compound	symmetry	theory	predicted electronic band gap [eV]
CuZn3O(PO4)2	C2/m	ML-GW (G0W0 from r2SCAN)	3.73
PdSiO4	Cmcm	ML-DFT-HSE06	1.96